Estimates, from a fitted model

Columns: ML-estimated a lattice parameter [ångströms]; ML-estimated thermal conductivity λ [W/(m K)]; ML-estimated bulk modulus K [GPa]; ML-estimated point of fusion [K]; ML-estimated volume per atom [Å³]
tetragonal TaScO$_4$ (#141) = 5.355 5.3 197 2332 11.90
tetragonal AgCo$_2$NbSe$_4$ (#111) = 5.325 2.8 29.4 1107 22.6
trigonal ZnCeCsAs$_2$ (#164) = 4.733 1.3 34.5 1456 29.8
cubic Hg$_{0.06}$Mg$_{0.94}$Ho$_2$Se$_4$ (#227) = 12.01 2.1 61 1761 27.2
cubic Ru$_3$Rh (#223) = 3.338 80 300 2269 13.57
tetragonal ZnRb$_3$Br$_5$ (#140) = 9.68 0.64 12.4 791 35.7
Fm-3m Rb2CdFe(CN)6 = 9.60 1.5 40.3 807 18.23
cubic Nb$_2$DyCaS$_7$ (#227) = 9.44 1.0 74 1542 21.0
hexagonal Gd$_{1.8}$La$_{0.2}$Co$_7$ (#194) = 5.999 11 120 1486 14.77
trigonal Ag$_2$Si$_2$Te$_5$ (#164) = 6.65 0.65 27.3 824 28.9
hexagonal Mo$_2$Cs$_3$ClO$_7$ (#194) = 7.11 1.1 21.0 1053 22.6
trigonal Hf$_{0.4}$Ti$_{0.6}$Te$_2$ (#164) = 3.884 3.1 29.4 1456 27.8
trigonal Na$_{0.4}$K$_{1.6}$PdC$_2$ (#164) = 5.122 2.9 33.9 1065 23.0
tetragonal CuCaAs$_2$ (#129) = 4.036 12 65 1155 19.78
cubic NiLa$_4$Yb (#216) = 12.72 0.67 30.4 872 33.1
P4/mmm Ti0.82Ta0.1Sn0.756Al0.324 = 6.191 4.7 111 1619 18.67